Approximate values: calculated results with some random noise added.

We report the approximate r2SCAN energy required to form a vacancy for diffusion of the $\mathrm{Mn_{Ru}}$-$\mathrm{V_{Ru}}$ complex in hcp ruthenium as about 3.03 eV.
The entry for the $\mathrm{Sb_{Sn}}$–$\mathrm{Zn_{Sn}}$ complex in rutile tin dioxide (P4$_{2}$/mnm) records the approximate PBE0 E(2+/1+) - E$_{VBM}$ as about 0.28 eV.
The approximate r2SCAN prediction for the upper-bound estimate of the three-dimensional migration energy barrier of Ar migration by the interstitial mechanism in HfZrO4 (Pc, ordered ferroelectric, charge 0) (remark: r2SCAN's barrier changed by -0.35 eV from the smaller supercell to the larger, so it may not be converged in the cell's size) is about 2.7 eV.
Density functional theory with approximate HSE06 puts the E$_{b}$ for neutral defects (positive means attraction) for the $\mathrm{Al_{In}}$–$\mathrm{Ge_{In}}$ complex in bixbyite indium(III) oxide (Ia-3) at about -0.03 eV.
The approximate HSE06 functional places the E$_{b}$ for Fermi energy at the conduction band edge (positive means attraction) for the $\mathrm{B_{Si}}$–$\mathrm{Mg_{Si}}$ complex in 4H-silicon carbide (remark: B_Si–Mg_Si can rearrange into a lower defect) at about -1.06 eV.
For Al on Si's site next to As on Si's site in alpha-quartz SiO2 (P3221), the E$_{b}$ for neutral defects (positive means attraction) expected from approximate HSE06 is 4.7 eV.
We report the approximate PBE0 E(8+/6+) - E$_{VBM}$ for the $\mathrm{C_{O}}$–$\mathrm{V_{O}}$ complex in monoclinic HZO (Pc, modeled as an ordered alloy) (remark: the host may rearrange around C_O–v_O(+8); C_O–v_O(+8) may not be converged; the host may rearrange around C_O–v_O(+6); C_O–v_O(+6) may not be converged) as 3.32 eV.
Property: valence-band offset (first layer minus the second layer); system: In0.75Al0.25P/In0.625Ga0.375As0.1875P0.8125 on AlP0.5625Sb0.4375(001); approximate HSE06 with spin–orbit coupling value: -0.30 eV.
With the approximate HSE06 with spin–orbit coupling functional, the conduction-band offset (second layer minus the first layer) for the Ga$_{0.5625}$Al$_{0.4375}$N/Ga$_{0.6875}$Al$_{0.3125}$N heterojunction on a (0001) GaN substrate works out to -0.4 eV.
The table lists the approximate HSE06 E$_{b}$ for Fermi energy at the valence band edge (positive means attraction) for the $\mathrm{Hf_{Al}}$–$\mathrm{V_{Al}}$ complex in theta-aluminum oxide (remark: v_Al(+2) can rearrange into a lower defect; the host may rearrange around v_Al(+2)) as about -0.63 eV.
At the approximate HSE06 level, the E$_{b}$ for neutral defects (positive means attraction) for Ge on La's site next to Ge on La's site in hexagonal La2O3 (P-3m1) is 1.62 eV.
For the $\mathrm{In_{Sn}}$–$\mathrm{In_{Sn}}$ complex in rutile tin dioxide (P4$_{2}$/mnm), we find the approximate HSE06 acceptor ionization energy (0/1-) to be about 0.34 eV.
The approximate r2SCAN+rVV10 with HSE06 band edges value of the valence-band offset (bottom layer minus the top layer) for 1L-Bi$_{2}$Se$_{3}$/1L-antimonene (remark: unreliable, as it has next to no gap; this method failed a lab check: barrier for holes) is 1.36 eV.
For a Σ3(111) GB in Ir with Si segregated to the large-volume substitutional site in a 3-fold supercell, the segregation energy per defect expected from approximate r2SCAN is -0.2 eV.
Density functional theory with approximate r2SCAN+rVV10 with HSE06 band edges puts the n-type barrier height for monolayer h-BN on Mo(111) at about 1.36 eV.
According to approximate HSE06, the ΔE$_{seg}$ (GaAs bulk → interface) for Al- or Ga-site Sc at the Al$_{0.5}$Ga$_{0.5}$As-on-GaAs(001) interface (sheet concentration of 1.56×10¹⁴ atoms/cm²) equals about -0.06 eV.
Next is Ga substituting for Si in atomic layer 1 (site 2, coordinated by 1 Ti, 2 Ge and 2 Si) in sample 2 of an amorphous Ti$_{0.33}$(Si,Ge)0.67 contact on Si$_{0.5}$Ge$_{0.5}$, where approximate HSE06 (VASP, unrelaxed, k points: 2) puts the Φ$_{Bn}$ shift at about 0.5 eV.
With exchange and correlation described by approximate HSE06, the ΔE$_{seg}$ (GaAs bulk → interface) for Al- or Ga-site Si at the Al$_{0.25}$Ga$_{0.75}$As-on-GaAs(001) interface (sheet concentration of 1.56×10¹⁴ atoms/cm²) is 0.0 eV.
